Crystal & Symmetry & Theory & Electron effective mass [electron masses] \\
\hline
Co$_6$H$_8$RhO$_4$ & No. 15 & ML-r²SCAN+rVV10 & 4.3 \\
C$_{22}$H$_{42}$N$_4$NiO$_6$ & No. 2 & ML-r²SCAN+rVV10 & 22.3 \\
Bi2GeBr8 & I-43m & ML-r²SCAN+U+rVV10 & 0.75 \\
Ra2SnO4 & I4/mmm & ML-r2SCAN & 0.33 \\
Cd$_2$ZnO$_3$ & No. 62 & ML-r2SCAN & 0.133 \\
CsNaLi$_2$Al$_6$Sb$_2$Te$_8$ & No. 9 & ML-r2SCAN & 0.53 \\
K$_{22}$Sr$_2$Th$_2$H$_{12}$S$_{11}$ & No. 15 & ML-r²SCAN+rVV10 & 1.81 \\
CsCa$_3$PuSn$_2$Se$_7$ & No. 62 & ML-r²SCAN+rVV10 & 9.3 \\
Bi$_4$MgS$_7$ & No. 8 & ML-r²SCAN+rVV10 & 0.31 \\
MgScAlTe4 & Cmcm & ML-r²SCAN+rVV10 & 0.50 \\
C10H22Cl4N2Pd & P21/c & ML-r²SCAN+rVV10 & 8.6 \\
Co$_3$Si$_6$GeS$_6$N$_7$ & No. 4 & ML-r²SCAN+rVV10 & 9.7 \\
CsRbV2O6 & P-3c1 & ML-r2SCAN & 5.5 \\
ordered Hf$_{0.5}$Ti$_{0.5}$S$_2$ & No. 109 & ML-r2SCAN & 0.82 \\
C$_2$H$_5$ClZn & No. 3 & ML-r²SCAN+rVV10 & 0.84 \\
Al$_9$Te$_{12}$PtAu$_2$ & No. 186 & ML-r²SCAN+rVV10 & 1.04 \\
N13H8Br2O & Ccc2 & ML-r²SCAN+rVV10 & 10.8 \\
SnGe$_2$O$_6$ & No. 136 & ML-r2SCAN & 0.247 \\
As$_2$S$_3$ (arsenic trisulfide) & No. 11 & ML-r2SCAN & 0.39 \\
Nb$_2$O$_3$(SO$_3$)$_2$ & No. 14 & ML-r2SCAN & 3.2 \\
HoScS$_2$Br$_2$ & No. 25 & ML-r²SCAN+rVV10 & 1.47 \\
monoclinic RbTaNb2O8 & C2/c & ML-r²SCAN+rVV10 & 2.51 \\
Ge$_5$F$_5$CuN$_6$O & No. 14 & ML-r²SCAN+rVV10 & 2.16 \\
Cs$_2$PbF$_6$ & No. 164 & ML-r2SCAN & 1.12 \\